Values estimated by a neural network for materials that may not exist (not first-principles results).

Calculations on CoAl (110) on A-type sesquioxide-structured La₂O₃ (0001) with ML-r2SCAN+rVV10 (remark: this method failed a lab check) yield a work of separation of 1.18 J/m². With ML-r2SCAN+rVV10, we obtain for Y (0001) on molybdenum disilicide-structured MoSi₂ (001) (remark: this method failed a lab check) a work of separation of 3.59 J/m². With ML-r2SCAN+rVV10, we obtain for Ni (111) on C-ended ζ-Fe2N-structured W₂C (110) (remark: this method failed a lab check) a work of separation of 3.71 J/m². Calculations on CuAu (101) on rock salt-structured VN (001) with ML-r2SCAN+rVV10 (remark: this method failed a lab check) yield a work of separation of 1.63 J/m². Calculations on Pt3Sn(111) on NiSi(011) (MnP structure) with ML-r2SCAN+rVV10 (remark: this method failed a lab check) yield a work of separation of 3.17 J/m². With ML-r2SCAN+rVV10, we obtain for CuAu (101) on orthorhombic perovskite-structured LaScO₃ (001) (remark: this method failed a lab check) a work of separation of 1.11 J/m². Calculations on Ca (001) on scheelite-structured LiYF₄ (101) with ML-r2SCAN+rVV10 (remark: this method failed a lab check) yield a work of separation of 0.59 J/m². Calculations on CuPd (110) on FeB-structured TiSi (210) with ML-r2SCAN+rVV10 (remark: this method failed a lab check) yield a work of separation of 3.58 J/m². With ML-r2SCAN+rVV10, we obtain for Ca (001) on orthorhombic perovskite-structured NaTaO₃ (010) (remark: this method failed a lab check) a work of separation of 1.17 J/m². Calculations on Ga (010) on Fe2P-structured Pd₂Si (101̄1) with ML-r2SCAN+rVV10 (remark: this method failed a lab check) yield a work of separation of 2.28 J/m². Calculations on Rh (001) on Mo-ended rhombohedral MoB2-structured MoB₂ (0001) with ML-r2SCAN+rVV10 (remark: this method failed a lab check) yield a work of separation of 5.96 J/m². With ML-r2SCAN+rVV10, we obtain for Sn (100) on Sn-ended orthorhombic perovskite-structured SrSnO₃ (010) (remark: this method failed a lab check) a work of separation of 1.05 J/m².